Output of a DFT surrogate

With ML-r2SCAN, of the electrons alone, at long wavelengths, we obtain for monoclinic BeB2Se4 (No. 7) a n_max − n_min of 0.048.
With ML-DFT-r2SCAN, we obtain for FeCoGaZn (Pmmm) a TCW of 130 K.
Calculations on monoclinic Sc15Ti3Sb3Te19 (No. 11) with ML-r2SCAN+rVV10 yield a 550 nm reflectance of 33.4 %.
With ML-r2SCAN+rVV10 and r2SCAN, we obtain for trigonal Ba3Ca21U8P32 (No. 162) an electron-polaron binding energy Eb of 69 meV.
Calculations on melt-quenched amorphous Si35H26Al26O13 (2.738 g/cm3) with ML-r2SCAN with HSE06's shift (remark: a learned potential made the glass; this method failed a lab check) yield a RI at 633 nm of 3.22.
With ML-r2SCAN+rVV10, we obtain for monoclinic CrMn2Te6 (No. 12) a DOS at EF of 0.331 per eV per atom.
With ML-DFT-r2SCAN, we obtain for orthorhombic BaTbMn5Fe2Ag10 (No. 47) a 450 nm reflectance of 51.9 %.
Calculations on I4/mmm Ca4Bi2O(001) on I-42d AgGaS2(101) with ML-r2SCAN+rVV10 yield an interface dipole potential step ΔV of -0.93 eV.
With ML-r2SCAN+rVV10, we obtain for monoclinic yttrium(III) fluoride (YF3) (No. 14) a splitting of the top two valence bands of 0.001 eV.
With ML-r2SCAN+rVV10, we obtain for amorphous Y75Mg25 at 2.608 g/cm³ (remark: a learned potential made the glass) an average bond length d_avg of 3.011 Å.
Calculations on tetragonal GeCo4S8 (No. 119) with ML-r2SCAN shifted to the HSE06 gap yield a refractive index at 589 nm for light polarized along c of 4.36.
Calculations on rhombohedral Zr2BeAl3 (No. 166) with ML-DFT-r2SCAN yield a magnetic moment per atom of 0.000 μB per atom.